Estimated by a model fitted to DFT

{"compound": "quartz-type GeO₂", "system": "calcium incorporated on the germanium sublattice paired with a hydrogen interstitial", "method": "surrogate hybrid DFT (HSE06)", "remark": "shallow levels aren't counted", "transition level above valence band (+2/+1) [eV]": 0.36}
{"compound": "4H-SiC", "system": "barium incorporated on the carbon sublattice paired with gallium incorporated on the silicon sublattice", "method": "ML-predicted hybrid DFT (HSE06)", "remark": "shallow levels aren't counted", "transition level above valence band (+1/0) [eV]": 1.48}
{"compound": "wurtzite AlN", "space_group": "P63mc", "system": "vacancy of N next to a vacancy of N", "method": "surrogate hybrid DFT (HSE06)", "remark": "shallow levels aren't counted", "transition level above valence band (+1/0) [eV]": 3.74}
{"compound": "cubic diamond (C)", "system": "substitutional aluminum atom paired with a cobalt interstitial", "method": "estimated hybrid DFT (HSE06)", "remark": "shallow levels aren't counted", "transition level above valence band (+1/0) [eV]": 0.41}
{"compound": "β-Si₃N₄", "system": "indium incorporated on the silicon sublattice paired with indium incorporated on the silicon sublattice", "method": "ML-estimated hybrid DFT (HSE06)", "remark": "shallow levels aren't counted", "transition level above valence band (0/-1) [eV]": 0.68}
{"compound": "HfZrO4", "space_group": "Pc", "system": "Re on Zr's site next to Si on Zr's site, an ordered alloy", "method": "ML-predicted hybrid DFT (HSE06)", "remark": "shallow levels aren't counted", "transition level above valence band (+3/+2) [eV]": 2.71}
{"compound": "diamond cubic Si", "space_group": "Fd-3m", "system": "Ag on Si's site next to Zn on Si's site", "method": "ML-hybrid DFT (HSE06)", "remark": "shallow levels aren't counted", "transition level above valence band (0/-1) [eV]": 0.42}
{"compound": "α-SnO", "system": "iron incorporated on the tin sublattice paired with phosphorus incorporated on the oxygen sublattice", "method": "estimated hybrid DFT (HSE06)", "remark": "shallow levels aren't counted", "transition level above valence band (+1/0) [eV]": 0.15}
{"compound": "monoclinic ZrO₂", "space_group": "No. 14", "system": "calcium incorporated on the zirconium sublattice paired with sulfur incorporated on the oxygen sublattice", "method": "ML-estimated hybrid DFT (HSE06)", "remark": "shallow levels aren't counted", "transition level above valence band (+2/0) [eV]": 1.89}
{"compound": "2H-WSe2", "space_group": "P63/mmc", "system": "In on W's site next to Ti on W's site", "method": "ML-predicted hybrid DFT (HSE06)", "remark": "shallow levels aren't counted", "transition level above valence band (0/-1) [eV]": 0.27}
{"compound": "theta-Al₂O₃", "space_group": "No. 12", "system": "lutetium incorporated on the aluminum sublattice paired with magnesium incorporated on the aluminum sublattice", "method": "estimated hybrid DFT (HSE06)", "remark": "shallow levels aren't counted", "transition level above valence band (+1/0) [eV]": 0.24}
{"compound": "molybdenite (MoS₂)", "space_group": "No. 194", "system": "nitrogen incorporated on the sulfur sublattice paired with a vacant molybdenum site", "method": "estimated hybrid DFT (HSE06)", "remark": "shallow levels aren't counted", "transition level above valence band (0/-1) [eV]": 0.16}
{"compound": "monoclinic HfO2", "space_group": "P21/c", "system": "Li on Hf's site next to Li on Hf's site", "method": "ML-estimated hybrid DFT (HSE06)", "remark": "shallow levels aren't counted", "transition level above valence band (-2/-3) [eV]": 2.16}
{"compound": "cubic Sc₂O₃", "system": "magnesium incorporated on the scandium sublattice paired with tellurium incorporated on the oxygen sublattice", "method": "surrogate hybrid DFT (HSE06)", "remark": "shallow levels aren't counted", "transition level above valence band (+4/+3) [eV]": 0.1}
{"compound": "quartz (SiO₂)", "space_group": "No. 154", "system": "fluorine incorporated on the oxygen sublattice paired with a sodium interstitial", "method": "surrogate hybrid DFT (HSE06)", "remark": "shallow levels aren't counted", "transition level above valence band (0/-2) [eV]": 7.59}
{"compound": "hexagonal La₂O₃", "space_group": "No. 164", "system": "carbon incorporated on the lanthanum sublattice paired with a nitrogen interstitial", "method": "surrogate hybrid DFT (HSE06)", "remark": "shallow levels aren't counted", "transition level above valence band (+3/+2) [eV]": 2.03}
{"compound": "Si2N2O", "space_group": "Cmc21", "system": "Ga on Si's site next to P on Si's site", "method": "estimated hybrid DFT (HSE06)", "remark": "shallow levels aren't counted", "transition level above valence band (+1/0) [eV]": 0.2}
{"compound": "B3 AlAs", "system": "niobium incorporated on the aluminum sublattice paired with tin incorporated on the aluminum sublattice", "method": "surrogate hybrid DFT (HSE06)", "remark": "shallow levels aren't counted", "transition level above valence band (+1/0) [eV]": 1.83}
{"compound": "h-BN", "system": "carbon incorporated on the nitrogen sublattice paired with iron incorporated on the boron sublattice", "method": "surrogate hybrid DFT (HSE06)", "remark": "shallow levels aren't counted", "transition level above valence band (+1/0) [eV]": 0.48}
{"compound": "Ge-I", "system": "germanium vacancy paired with a sodium interstitial", "method": "ML-predicted hybrid DFT (HSE06)", "remark": "shallow levels aren't counted", "transition level above valence band (-1/-2) [eV]": 0.3}
{"compound": "wurtzite GaN", "system": "selenium incorporated on the nitrogen sublattice paired with zinc incorporated on the gallium sublattice", "method": "estimated hybrid DFT (HSE06)", "remark": "shallow levels aren't counted", "transition level above valence band (+1/0) [eV]": 0.02}
{"compound": "wurtzite ZnO", "system": "titanium incorporated on the zinc sublattice paired with a carbon interstitial", "method": "ML-predicted hybrid DFT (HSE06)", "remark": "shallow levels aren't counted", "transition level above valence band (+4/+3) [eV]": 0.21}
{"compound": "zinc-blende GaAs", "space_group": "F-43m", "system": "Zr on Ga's site next to interstitial Mn", "method": "ML-predicted hybrid DFT (HSE06)", "remark": "shallow levels aren't counted", "transition level above valence band (+1/0) [eV]": 1.25}
{"compound": "rutile TiO₂", "system": "vacant titanium site paired with a lithium interstitial", "method": "estimated hybrid DFT (HSE06)", "remark": "shallow levels aren't counted", "transition level above valence band (+1/-3) [eV]": 1.01}
{"compound": "rutile SnO2", "space_group": "P42/mnm", "system": "Cd on Sn's site next to a vacancy of O", "method": "ML-estimated hybrid DFT (HSE06)", "remark": "shallow levels aren't counted", "transition level above valence band (+1/0) [eV]": 0.57}
{"compound": "cubic Y₂O₃", "space_group": "No. 206", "system": "gallium incorporated on the oxygen sublattice paired with phosphorus incorporated on the yttrium sublattice", "method": "ML-estimated hybrid DFT (HSE06)", "remark": "shallow levels aren't counted", "transition level above valence band (+1/-1) [eV]": 4.03}
{"compound": "beta-Ga2O3", "space_group": "C2/m", "system": "vacancy of Ga next to interstitial Cu", "method": "ML-predicted hybrid DFT (HSE06)", "remark": "shallow levels aren't counted", "transition level above valence band (+1/0) [eV]": 1.15}
{"compound": "bixbyite In2O3", "space_group": "Ia-3", "system": "N on O's site next to interstitial Na", "method": "ML-estimated hybrid DFT (HSE06)", "remark": "shallow levels aren't counted", "transition level above valence band (+1/0) [eV]": 1.44}
{"compound": "O4 Si1 Zr1", "space_group": "No. 141", "system": "fluorine incorporated on the oxygen sublattice paired with yttrium incorporated on the zirconium sublattice", "method": "surrogate hybrid DFT (HSE06)", "remark": "shallow levels aren't counted", "transition level above valence band (0/-2) [eV]": 5.79}
{"compound": "rhombohedral LaAlO₃", "system": "lutetium incorporated on the aluminum sublattice paired with a nitrogen interstitial", "method": "ML-hybrid DFT (HSE06)", "remark": "shallow levels aren't counted", "transition level above valence band (+2/+1) [eV]": 1.41}
{"compound": "3C-GaP", "system": "iodine incorporated on the phosphorus sublattice paired with oxygen incorporated on the phosphorus sublattice", "method": "ML-predicted hybrid DFT (HSE06)", "remark": "shallow levels aren't counted", "transition level above valence band (+1/-1) [eV]": 2.2}
{"compound": "zinc-blende CdTe", "space_group": "No. 216", "system": "carbon incorporated on the cadmium sublattice paired with phosphorus incorporated on the tellurium sublattice", "method": "estimated hybrid DFT (HSE06)", "remark": "shallow levels aren't counted", "transition level above valence band (+1/-1) [eV]": 1.19}